Machine-learning estimates, not calculations

Compound & Space group & Case & Functional & Pair binding energy (Cu_Sn¹⁻ + Hf_Sn⁰ ⇌ (Cu_Sn–Hf_Sn)¹⁻, energy released on pairing) [eV] \\
\hline
rutile SnO₂ & P4₂/mnm, No. 136 & Cu_Sn–Hf_Sn center & ML-predicted HSE06 hybrid DFT & 0.48 \\